These notes report only estimates from a machine-learned model of what the named methods would give, not calculations or measurements. Some random noise has been added.

With the surrogate r2SCAN+rVV10 functional, the relaxed film-substrate work of separation for Au(111) bonded to PdSi(111) (MnP structure) with 3.8 F atoms per square nanometre in between (remark: this method has passed no lab check, and failed one on pairs that react) works out to 1.36 J/m².
For a system consisting of an overlayer of Al(111) on MoSi2(001) (molybdenum disilicide structure) with 6.1e14 Mg atoms per square centimetre at the buried interface (remark: this method has passed no lab check, and failed one on pairs that react), the surrogate r2SCAN+rVV10 relaxed separation work is 1.7 J/m².
For a system consisting of the Au(111)/C49-type TiSi2(001) boundary decorated with S at 13.5 atoms per nm² (remark: not checked against measurements), the surrogate r2SCAN relaxed adhesion energy (work per area to split the interface, minimized over which surface keeps the impurity) is about 0.4 J/m2.
The entry for an overlayer of Ir(001) on IrO2(110) (rutile structure) with an amount of O equivalent to 0.73 ML at the buried interface (remark: not checked against measurements) records the surrogate r2SCAN relaxed work of adhesion as 0.8 J/m2.
In this work, the work of separation (relaxed separated slabs minus the joined interface, per unit area, with the impurity on its preferred side) for the Zn(0001)/ζ-Fe2N-type W2C(101) boundary decorated with C at a coverage of 1/3 ML (remark: not checked against measurements) at the surrogate r2SCAN level is 0.4 J/m².
Property: work of separation after relaxation; system: the Ag(111)/spinel-type MgAl2O4(001) interface with 4.6e14 atoms/cm² of B (remark: this method failed a lab check: a work of adhesion's change between two substrates); surrogate r2SCAN+rVV10 value: 0.9 J/m2.
With exchange and correlation described by surrogate r2SCAN+rVV10, the relaxed work of separation (impurity left on the energetically preferred surface) for the Sn(100)-on-ReB2(11-20) (rhenium diboride structure) interface carrying Zr at a dose of 9.8e14 cm^-2 (remark: this method has passed no lab check, and failed one on pairs that react) is 3.0 J/m².
